Values estimated by a neural network for possibly hypothetical materials (not calculations).

PbS(100) (Fm-3m) covered by Na(100) (Im-3m) by ML-r2SCAN+rVV10 (remark: this method failed a lab check) => work of separation 0.6 J/m²
P4132 Nb3Al2C(100) on I4/mcm Hf2Si(211) by ML-r2SCAN+rVV10 (remark: this method failed a lab check) => work of separation 3.9 J/m²
Be(0001) (P6_3/mmc) covered by LaBi(100) (Fm-3m), lattice match 3 by ML-r2SCAN+rVV10 (remark: this method failed a lab check) => work of separation 1.3 J/m²
Fm-3m ThN(111) on I41/amd Sn(101) by ML-r2SCAN+rVV10 (remark: this method failed a lab check) => work of separation 2.5 J/m²
Ni2B(101) (I4/mcm) covered by BaTiO3(100) (P4mm) by ML-r2SCAN+rVV10 (remark: this method failed a lab check) => work of separation 2.0 J/m²
KI(100) (Fm-3m) covered by TbHg(100) (Pm-3m) by ML-r2SCAN+rVV10 (remark: this method failed a lab check) => work of separation 0.5 J/m²
TiSi2(111) (Fddd) covered by ScAl3(111) (Pm-3m) by ML-r2SCAN+rVV10 (remark: this method failed a lab check) => work of separation 2.1 J/m²
MoP2(010) (Cmc2_1) covered by AgInS2(101) (I-42d) by ML-r2SCAN+rVV10 (remark: this method failed a lab check) => work of separation 0.9 J/m²
Sc2O3(100) (Ia-3) covered by Ar(100) (Fm-3m) by ML-r2SCAN+rVV10 (remark: this method failed a lab check) => work of separation 0.2 J/m²
MoP(0001) (P-6m2) covered by MgF2(100) (P4_2/mnm) by ML-r2SCAN+rVV10 (remark: this method failed a lab check) => work of separation 1.1 J/m²
Sc2O3(110) (Ia-3) covered by Bi2O2Te(103) (I4/mmm) by ML-r2SCAN+rVV10 (remark: this method failed a lab check) => work of separation 1.0 J/m²
Pnma SrIn2O4(001) on Fm-3m CeO2(111) by ML-r2SCAN+rVV10 (remark: this method failed a lab check) => work of separation 1.3 J/m²